a-Ho0.7Pr0.3S1.5 on top of monolayer molybdenum disulfide was studied in ML-r²SCAN with hybrid band edges (remark: a learned potential made the glass; this method failed a lab check; 4f levels left out), where its CBO (insulator relative to the semiconductor) equals 1.93 eV.